Estimates, from a fitted model

For each compound: ML-estimated enthalpy of formation from the elements [eV/atom]; ML-estimated highest optical phonon frequency [wavenumbers]; ML-estimated volume per atom [Å³]; ML-estimated coefficient of linear thermal expansion [10⁻⁶/K]
Br6K2Ti -1.7 270 31.2 36
Cs2K3Ag3Pt3S7 -0.8 349 26.2 26
BaPH3O5 -2.2 2781 11.65 21
YbCd12 -0.11 158 22.2 26
CaGaSiO4F -3.1 973 11.23 8
AlTlSeCl10 -1.0 492 28.8 30
KErH4 -0.49 1378 14.34 22
PrOF -4.2 439 15.18 13
EuCoO3 -2.4 630 10.76 10
Rb2PdCl4 (rubidium tetrachloropalladate(II)) -1.6 328 32.1 44
CaN2Nb -1.6 636 12.03 10
CuV2SO5 -1.9 952 12.48 11
NaGe3 -0.08 276 22.8 20
B2Te0.29S2.71 -0.45 1058 20.5 16
Eu13Lu -0.09 110 46.4 31
Sr3Sc2V6TeO20 -2.8 947 13.56 10